Machine-learning estimates, not calculations

Calculations on C on As's site next to interstitial Be in zinc-blende GaAs (space group F-43m) with ML-predicted HSE06 yield a pair binding energy (positive = bound) for C_As′ + Be_i•• ⇌ (C_As-Be_i)• of 1.09 eV. Calculations on hydrogen interstitial migration in SnO2 (space group P42/mnm, No. 136) (rutile, q=-1) with ML-predicted HSE06 yield a migration barrier of 0.68 eV. With surrogate r2SCAN, we obtain for Si migration by the vacancy mechanism in Co (space group P63/mmc) (hcp, on Co's site, paired with a vacancy of Co) a migration barrier of 0.75 eV. With ML-HSE06, we obtain for a complex of an indium vacancy defect and a vanadium interstitial in CuAu-type GaInAs2 (ordered alloy structure) a pair binding energy (positive = bound) for neutral defects of 3.02 eV. With surrogate HSE06, we obtain for the beryllium–calcium complex (Be_In–Ca_In) in bixbyite In2O3 a pair binding energy (positive = bound) for E_F at the CBM of -0.19 eV. With ML-HSE06, we obtain for the hafnium–phosphorus complex (Hf_Al–P_Al) in AlN a pair binding energy (positive = bound) for Hf_Al• + P_Al•• ⇌ (Hf_Al-P_Al)••• of -0.93 eV. With surrogate HSE06, we obtain for the nickel–selenium complex (Ni_W–Se_S) in 2H-WS2 (space group P63/mmc, No. 194) a pair binding energy (positive = bound) for E_F at midgap of 0.06 eV. Calculations on Br on O's site next to Mn on Hf's site in HfZrO4 (space group Pc) (an ordered alloy) with ML-predicted HSE06 yield a pair binding energy (positive = bound) for Br_O′ + Mn_Hf′′′ ⇌ (Br_O-Mn_Hf)′′′′ of 0.83 eV. With surrogate HSE06, we obtain for F on As's site next to Sb on B's site in cubic BAs (space group F-43m) (remark: shallow levels aren't counted) a transition level ε(2+/+) measured down from the CBM of 1.46 eV. With estimated HSE06, we obtain for antimony interstitial migration in SnO (space group P4/nmm, No. 129) (tetragonal, q=-1) a migration barrier of 0.81 eV. With ML-estimated HSE06, we obtain for Lu on Hf's site next to interstitial N in monoclinic HfO2 (space group P21/c) a pair binding energy (positive = bound) for E_F at midgap of -0.04 eV. Calculations on S on N's site next to interstitial Cu in Si2N2O (space group Cmc21) with ML-HSE06 yield a pair binding energy (positive = bound) for neutral defects of 2.78 eV. Calculations on Si on Al's site next to interstitial Cu in zinc-blende AlAs (space group F-43m) with estimated HSE06 yield a pair binding energy (positive = bound) for Si_Al• + Cu_i′ ⇌ (Si_Al-Cu_i)× of 0.8 eV. Calculations on the iron–hydrogen complex (Fe_i–H_i) in Ge with ML-predicted HSE06 yield a pair binding energy (positive = bound) for Fe_i• + H_i′ ⇌ (Fe_i-H_i)× of 1.2 eV. With estimated HSE06, we obtain for the iron–manganese complex (Fe_i–Mn_i) in Si (remark: shallow levels aren't counted) a transition level ε(+/0) measured from the VBM of 1.02 eV. With ML-HSE06, we obtain for the nitrogen–phosphorus complex (N_O–P_Al) in α-Al2O3 (space group R-3c, No. 167) a pair binding energy (positive = bound) for neutral defects of 3.35 eV. With estimated HSE06, we obtain for a substitutional Cu impurity at the B site complexed with a substitutional Si impurity at the B site in hexagonal BN a pair binding energy (positive = bound) for Cu_B′′ + Si_B× ⇌ (Cu_B-Si_B)′′ of 0.7 eV. Calculations on B on Ti's site next to Cl on O's site in anatase TiO2 (space group I41/amd) with estimated HSE06 (remark: shallow levels aren't counted) yield a transition level ε(7+/6+) measured from the VBM of 0.49 eV. With ML-estimated HSE06, we obtain for the lanthanum–nitrogen complex (La_Zn–N_Se) in ZnSe a pair binding energy (positive = bound) for E_F at midgap of 0.82 eV. Calculations on a complex of magnesium on the silicon site and a vanadium interstitial in beta-Si3N4 with ML-predicted HSE06 yield a pair binding energy (positive = bound) for neutral defects of 7.08 eV. With surrogate HSE06, we obtain for the indium–titanium complex (In_Mo–Ti_Mo) in 2H-MoS2 (space group P63/mmc, No. 194) a pair binding energy (positive = bound) for In_Mo′ + Ti_Mo× ⇌ (In_Mo-Ti_Mo)′ of 0.13 eV. With ML-estimated r2SCAN, we obtain for niobium interstitial migration in TiSrO3 (space group I4/mcm, No. 140) (tetragonal, q=+5) a migration barrier of 3.15 eV. Calculations on the molybdenum–cobalt complex (Mo_W–Co_i) in 2H-WSe2 with estimated HSE06 (remark: shallow levels aren't counted) yield a transition level ε(+/0) measured from the VBM of 1.34 eV. Calculations on antimony interstitial migration in CdTe (q=-1) with estimated r2SCAN yield a migration barrier of 0.65 eV.